Task: estimate the ML-DFT-r2SCAN result for NbIn4 (Im-3m).
Answer: predicted band gap 0.00 eV

Q: What does ML-DFT-r2SCAN give for a neutral O vacancy defect in K1 O10 V4 (No. 63) (oxygen-rich environment)?
A: The defect formation energy is 2.38 eV.

Task: estimate the ML-HSE06+SOC result for the In0.375Al0.25Ga0.375As/In0.25Al0.6875Ga0.0625As heterojunction grown on InP(001) (remark: this method failed a lab check).
Answer: electron barrier from the first layer into the second 0.50 eV

Q: What does ML-DFT-r2SCAN give for Cd1 Li1 Np2 O8 (No. 12)?
A: The predicted band gap is 0.63 eV.

Task: estimate the ML-DFT-r2SCAN result for Ga12 Lu1 (No. 204).
Answer: predicted band gap 0.00 eV

Task: estimate the ML-r²SCAN+rVV10 result for 1L-PtSe2/RuAl (110).
Answer: unrelaxed work of separation 1.81 J/m²

Task: estimate the ML-r²SCAN+rVV10 with HSE06 band edges result for LaCuOS (001) deposited on InF3 (01-12), coincidence cell 2.
Answer: valence offset (film less substrate) 5.63 eV

Task: estimate the ML-r²SCAN+rVV10 with HSE06 band edges result for 1L-h-BN/1T-TaS2 (remark: this method failed a lab check).
Answer: electron barrier 3.93 eV

Q: What does ML-r²SCAN+rVV10 give for Li (110) deposited on MoB (112) (remark: this method failed a lab check)?
A: The work of separation is 2.38 J/m².

Q: What does ML-DFT-r2SCAN give for non-crystalline GeO2-Al2O3 (molar ratio 83:17) (remark: a learned potential made the glass)?
A: The predicted gap with tail states is 3.62 eV.

Task: estimate the ML-DFT-r2SCAN result for C1 Fe2 Si1 Sm1 (No. 63).
Answer: plasma frequency 1.91 eV

Task: estimate the ML-DFT-r2SCAN result for the CaSi–AlAs (001) interface.
Answer: interface energy -0.30 J/m²

Task: estimate the ML-r²SCAN+rVV10 result for Mn2 Se4 Zr1 (No. 15).
Answer: predicted band gap 0.51 eV

Task: estimate the ML-r²SCAN, quasi-harmonic to first order result for Ba2 Mg1 S5 Zr1 (No. 36).
Answer: mean linear thermal expansion at 300 K by r2SCAN 14.4 10⁻⁶/K

Q: What does ML-DFT-HSE06 give for a S dopant on a F site in 4M-yttrium selenide fluoride (remark: further charges may be stable)?
A: The transition level above valence band (0/-1) is 0.90 eV.

Q: What does ML-r²SCAN with HSE06 band edges give for Na on Ca's site in CaP2O6 (Cc) (remark: further charges may be stable)?
A: The transition level above valence band (0/-1) is 2.06 eV.